Formula  Functional  Unrelaxed work of separation [J/m²]
Ag(100) contact to monolayer BiOI  ML-r²SCAN+rVV10  0.50
monolayer arsenene on Pb(110)  ML-r²SCAN+rVV10  0.42
monolayer InSe on Fe(110)  ML-r²SCAN+rVV10  2.31
Ti(11-20) contact to monolayer MoSSe (S side down)  ML-r²SCAN+rVV10  5.00
Cu(110) contact to monolayer SnS  ML-r²SCAN+rVV10  1.42
Td-WTe2 contact to monolayer HfS2  ML-r²SCAN+rVV10  0.25
PdTe2 contact to monolayer WSSe (S side down)  ML-r²SCAN+rVV10  0.28
TiTe2 contact to monolayer MoSSe (Se side down)  ML-r²SCAN+rVV10  0.28
Rh(110) contact to monolayer SnS  ML-r²SCAN+rVV10  3.75
HfSiS contact to monolayer MoSSe (S side down)  ML-r²SCAN+rVV10  0.30
monolayer phosphorene on TiSe2  ML-r²SCAN+rVV10  0.29
Ir(111) contact to monolayer SnS  ML-r²SCAN+rVV10  1.86
ZrSiSe contact to monolayer GeS  ML-r²SCAN+rVV10  0.30
RhTe2 contact to monolayer MoS2  ML-r²SCAN+rVV10  0.31
Os(0001) contact to monolayer GeS  ML-r²SCAN+rVV10  2.40
Ta(110) contact to monolayer ZrNCl  ML-r²SCAN+rVV10  0.57
Al(100) contact to monolayer MoSSe (S side down)  ML-r²SCAN+rVV10  0.49
In(001) contact to monolayer MoS2  ML-r²SCAN+rVV10  0.43
Ru(10-11) contact to monolayer WSSe (S side down)  ML-r²SCAN+rVV10  1.58
MoSi2(110) contact to monolayer ZrSe2  ML-r²SCAN+rVV10  0.90
monolayer PdSe2 on Ir(100)  ML-r²SCAN+rVV10  3.36
Al(100) contact to monolayer ZrS3  ML-r²SCAN+rVV10  0.70
monolayer SnS2 on Ti3C2Cl2  ML-r²SCAN+rVV10  0.23
ZrC(100) contact to monolayer Bi2Te3  ML-r²SCAN+rVV10  0.51